Surrogate-model predictions for possibly hypothetical materials (not first-principles results).

ML-r2SCAN+rVV10 predicts that tetragonal Sr2MgO2Cl2 (#111) has a m_h* of 3.0 mₑ.

ML-r2SCAN meta-GGA gives Ho2SiO4Se (Pbcm) a high-frequency dielectric constant ε_∞ of 4.8.

ML-HSE06 hybrid DFT predicts that monoclinic Rb2Na2Y3BiO8 (#14) has a high-frequency dielectric constant ε_∞ of 3.6.

ML-r2SCAN meta-GGA predicts that ReCoNi2 (I4/mmm) has a plasma frequency of 4.4 eV.

ML-r2SCAN+rVV10 predicts that a-O42H58 (1.716 g/cm3) (remark: a learned potential made the glass) has an elastic modulus of 45 GPa.

ML-r2SCAN+rVV10 predicts that (HNO3)(SnF2) (Pnma) has a CBM effective mass of 2.6 mₑ.

ML-r2SCAN meta-GGA predicts that tetragonal Y4Mn3V4CuGe8 (#119) has an estimated bandgap of 0.0 eV.

ML-r2SCAN+rVV10 gives amorphous 87SnO2–13Bi2O3 (mol%) (remark: a learned potential made the glass) an elastic modulus of 102 GPa.

ML-r2SCAN meta-GGA predicts that Cu with Br in solid solution (850 K) has an intergranular segregation free energy of -1.1 eV.

ML-r2SCAN+rVV10 gives a-InO0.358N0.761 (remark: a learned potential made the glass) a material density of 6.9 g/cm^3.

ML-r2SCAN meta-GGA predicts that the (112) surface of K2BeSnSe4 (I-42m) (from the bulk band edges) has an ionization potential (IP) of 5.5 eV.

ML-r2SCAN meta-GGA gives cubic iron platinum phosphide (FePtP6) (#201) a high-frequency dielectric constant ε_∞ of 19.

ML-r2SCAN meta-GGA gives tetragonal Sr-Pt-Au compound Sr2PtAu (#123) a plasma frequency of 5.1 eV.

ML-r2SCAN meta-GGA predicts that the (101) facet of tetragonal La2CuInO3S (#129) (from the bulk band edges) has an ionization potential (IP) of 3.4 eV.

ML-HSE06+SOC predicts that InAs/ZnSe0.375Te0.625 on CdTe(001) (remark: this method failed a lab check) has a valence band step from ZnSe0.375Te0.625 to InAs of 0.2 eV.

ML-r2SCAN+rVV10 with HSE06 band edges predicts that the interface between Re(0001) and YOF(0001) has an electron barrier height of 3.0 eV.